About these data: all values are estimated by a machine-learned model of the named method and are neither calculated nor measured. Some random noise has been added.

Turning to the silver(111)/ruthenium dioxide (110) junction incorporating titanium at 6.8 atoms per nm² (remark: this method has passed no lab check, and failed one on pairs that react), the ML-predicted r2SCAN+rVV10 work of separation (relaxed, with the impurity staying on whichever surface gives the lower energy) amounts to 1.0 J/m².
With the ML-predicted r2SCAN meta-GGA functional, the work of separation after relaxation for a film of ruthenium(0001) on magnesium oxide (001) with sulfur at 3/4 monolayer coverage at the interface (remark: not checked against measurements) works out to about 0.18 J/m².
The table lists the ML-predicted r2SCAN+rVV10 relaxed work of separation (cost per unit area of detaching the film, with the impurity on the more favourable face) for β-gallia-structured alumina(100) covered first with aluminum impurities at 1.3e15 cm⁻² and then with antimony(0001) (remark: this method failed a lab check: a work of adhesion's change between two substrates) as 0.4 J/m².
In the case of the nickel monoaluminide (110)/dititanium nitride (110) stack with 4.8e14 atoms/cm² of oxygen between the layers (remark: not checked against measurements), the relaxed work of separation (impurity left on the energetically preferred surface) from ML-predicted r2SCAN meta-GGA is 1.2 J/m².
If you need the relaxed interfacial work of separation for an interface holding phosphorus at an areal density of 6.6 nm^-2 between tin(100) and zinc tungstate (010) (remark: not checked against measurements), ML-predicted r2SCAN meta-GGA gives 0.16 J/m².
Based on ML-predicted r2SCAN meta-GGA, the film-substrate work of separation (including relaxation, with the impurity remaining on the surface where it is more stable) for the indium(101)/baddeleyite-structured zirconia(001) interface after the addition of 3.7 atoms/nm² of fluorine (remark: not checked against measurements) is estimated at 1.04 J/m².
The work of adhesion (energy per area to part the interface into relaxed surfaces, leaving the impurity where the energy is lower) that ML-predicted r2SCAN meta-GGA assigns to the niobium(110)/polar orthorhombic hafnia-structured hafnium oxide (210) junction incorporating chromium at 1/4 monolayer coverage (remark: not checked against measurements) is 1.8 J/m².
The ML-predicted r2SCAN meta-GGA data give the work of separation (relaxed separated slabs minus the joined interface, per unit area, with the impurity on its preferred side) for tungsten(110) on B-terminated hafnium diboride (0001) with carbon at a coverage of 3/4 ML where the two meet (remark: not checked against measurements) as 2.8 J/m².
With exchange and correlation described by ML-predicted r2SCAN meta-GGA, the work of separation (relaxed, with the impurity staying on whichever surface gives the lower energy) for the gold(001)-on-O-terminated PtCoO2(0001) interface carrying a sheet density of 3.7e14 fluorine atoms per cm² (remark: not checked against measurements) is about 0.59 J/m².
The interfacial work of separation that ML-predicted r2SCAN+rVV10 assigns to an interface holding carbon at a dose of 6.3e14 cm^-2 between chromium(110) and β-silicon nitride-structured silicon nitride (10-10) (remark: this method failed its lab check) is about 2.24 J/m².
Applied to CuPd(110)/PtCoO2(11-20) with sulfur at a dose of 5.2e14 cm^-2 between film and substrate (remark: this method has passed no lab check, and failed one on pairs that react), ML-predicted r2SCAN+rVV10 gives the interfacial work of separation as about 1.85 J/m².
For SrO-terminated strontium titanate (001) coated with cobalt(0001), with zirconium at a dose of 4.0e14 cm^-2 at the boundary (remark: this method failed a lab check: a work of adhesion's change between two substrates), ML-predicted r2SCAN+rVV10 gives the impurity-modified work of separation as about 1.1 J/m².
Based on ML-predicted r2SCAN+rVV10, the work of separation (relaxed separated slabs minus the joined interface, per unit area, with the impurity on its preferred side) for WSi-terminated pentatungsten trisilicide (110) coated with gallium(010), with a sheet density of 1.1e15 chlorine atoms per cm² at the boundary (remark: this method has passed no lab check, and failed one on pairs that react) is estimated at about 0.9 J/m².
Our ML-predicted r2SCAN+rVV10 estimate of the relaxed separation work (lower of the values for leaving the impurity on the film or on the substrate) for a layer of nickel(111) on a substrate of baddeleyite-structured zirconia(111) with an amount of phosphorus equivalent to 0.40 ML sandwiched between them (remark: this method failed a lab check: a work of adhesion's change between two substrates) is about 0.34 J/m².
Based on ML-predicted r2SCAN+rVV10, the relaxed separation energy per unit area for aluminum(001) bonded to dimolybdenum carbide (110) with a sheet density of 8.4e14 aluminum atoms per cm² in between (remark: this method has passed no lab check, and failed one on pairs that react) is estimated at about 2.4 J/m².
For a system consisting of W-terminated tungsten carbide (0001) coated with lanthanum(111), with oxygen at a coverage of 1/4 ML at the boundary (remark: not checked against measurements), the ML-predicted r2SCAN meta-GGA relaxed interfacial work of separation is 2.5 J/m².
